Learned estimates of DFT results for possibly hypothetical materials (not first-principles results).

With ML-r²SCAN+rVV10, we obtain for amorphous La0.87Hf0.13O1.119N0.297 (remark: a learned potential made the glass) a density of 6.55 g/cm³.
With ML-r²SCAN+rVV10, we obtain for amorphous Hf9Si7Se84 (remark: a learned potential made the glass) a density of 4.49 g/cm³.
With ML-r²SCAN+rVV10, we obtain for amorphous Ga6Ge18Te76 (remark: a learned potential made the glass) a density of 5.43 g/cm³.
With ML-r²SCAN+rVV10, we obtain for amorphous Al52Zn23Si20P5 oxide (remark: a learned potential made the glass) a density of 3.32 g/cm³.
With ML-r²SCAN+rVV10, we obtain for amorphous 65.6SiO2·7.5B2O3·14TiO2·12.9HfO2 (remark: a learned potential made the glass) a density of 3.05 g/cm³.
Calculations on amorphous Se71Ti29 oxide with ML-r²SCAN+rVV10 (remark: a learned potential made the glass) yield a density of 4.15 g/cm³.
Calculations on amorphous 72.8B2O3·21.4P2O5·5.8SiO2 with ML-r²SCAN+rVV10 (remark: a learned potential made the glass) yield a density of 2.14 g/cm³.
Calculations on amorphous Ag6Si28Sb29Te37 with ML-r²SCAN+rVV10 (remark: a learned potential made the glass) yield a density of 5.29 g/cm³.
Calculations on amorphous 53.1HfO2·42.7SiO2·4.2Al2O3 with ML-r²SCAN+rVV10 (remark: a learned potential made the glass) yield a density of 5.88 g/cm³.
With ML-r²SCAN+rVV10, we obtain for amorphous 17B2O3·31.6TiO2·29.2SiO2·22.2ZrO2 (remark: a learned potential made the glass) a density of 3.21 g/cm³.
Calculations on amorphous Fe73Y6Ta6Si15 with ML-r2SCAN meta-GGA (remark: a learned potential made the glass) yield a density of 7.59 g/cm³.
Calculations on amorphous 41.5In2O3·21.1Ga2O3·37.4SnO2 with ML-r²SCAN+rVV10 (remark: a learned potential made the glass) yield a density of 6.46 g/cm³.
Calculations on amorphous Fe57Co10P33 with ML-r2SCAN meta-GGA (remark: a learned potential made the glass) yield a density of 6.86 g/cm³.
Calculations on amorphous La76Ag24 oxide with ML-r²SCAN+rVV10 (remark: a learned potential made the glass) yield a density of 6.48 g/cm³.
Calculations on amorphous 59Al2O3·28B2O3·13Nb2O5 with ML-r²SCAN+rVV10 (remark: a learned potential made the glass) yield a density of 3.17 g/cm³.
Calculations on amorphous Ti49Al28Ta23 oxide with ML-r²SCAN+rVV10 (remark: a learned potential made the glass) yield a density of 4.92 g/cm³.
Calculations on amorphous Zr79Sn21 oxide with ML-r²SCAN+rVV10 (remark: a learned potential made the glass) yield a density of 5.72 g/cm³.
Calculations on amorphous 57Al2O3·25Lu2O3·18B2O3 with ML-r²SCAN+rVV10 (remark: a learned potential made the glass) yield a density of 4.80 g/cm³.
Calculations on amorphous 51HfO2·27.1ZrO2·17.7SiO2·4.2Ga2O3 with ML-r²SCAN+rVV10 (remark: a learned potential made the glass) yield a density of 6.90 g/cm³.
With ML-r2SCAN meta-GGA, we obtain for amorphous Co73Ta18Y5Nb4 (remark: a learned potential made the glass) a density of 10.57 g/cm³.
With ML-r²SCAN+rVV10, we obtain for amorphous Sb23Ge26Se51 (remark: a learned potential made the glass) a density of 5.00 g/cm³.
Calculations on amorphous Si58Ge28Fe14 oxide with ML-r²SCAN+rVV10 (remark: a learned potential made the glass) yield a density of 2.87 g/cm³.
With ML-r2SCAN meta-GGA, we obtain for amorphous Co55B39C6 (remark: a learned potential made the glass) a density of 7.51 g/cm³.
With ML-r²SCAN+rVV10, we obtain for amorphous Lu65Ta35 oxide (remark: a learned potential made the glass) a density of 8.96 g/cm³.